Machine-learning estimates, not calculations

formula	functional	remark	work of separation W_sep [J/m²]
TaSe₃(001) (P2₁/m) on top of Ti₃Ge(110) (I4̄)	ML-r2SCAN+rVV10	-	1.96
Cr(110) (Im3̄m) on top of Nb₂Se(100) (C2/m)	ML-r2SCAN+rVV10	-	2.86
CoPt(001) (P4/mmm) on top of AgLaOS(001) (P4/nmm)	ML-r2SCAN+rVV10	this method failed a lab check: work of separation	2.35
P4/mmm CoPt(001) on Fm-3m LiF(100)	ML-r2SCAN+rVV10	this method failed a lab check: work of separation	0.88
YP(100) (Fm3̄m) on top of Ba₂Nb₅O₉(001) (P4/mmm)	ML-r2SCAN+rVV10	-	1.68
Aem2 Ta3S2(010) on Pm-3m PaIr3(100)	ML-r2SCAN+rVV10	-	1.67
LaCu₂(0001) (P6/mmm) on top of WS₂(0001) (P6₃/mmc)	ML-r2SCAN+rVV10	this method failed a lab check: work of separation	1.16
CeO₂(110) covered by Ag(001)	ML-r2SCAN+rVV10	this method failed a lab check: a work of adhesion's change between two substrates	0.94